Surrogate-model predictions

According to ML-predicted r²SCAN+rVV10, Pnma NiGe(001) on P63/mmc V2GaC(0001) has a work of separation of 3.85 J/m^2.

At the ML-predicted r²SCAN+rVV10 level, I-42d CuInSe2(110) on I41/amd CaCrO4(101) shows a work of separation of 0.54 J/m^2.

At the ML-predicted r²SCAN+rVV10 level, P-3m1 Ba5Ta4O15(0001) on Fm-3m TmN(100) shows a work of separation of 0.58 J/m^2.

According to ML-predicted r²SCAN+rVV10, the Zr$_3$Te(110)/silicon diselenide (110) interface (remark: this method failed a lab check: work of separation) has a work of separation of 2.51 J/m^2.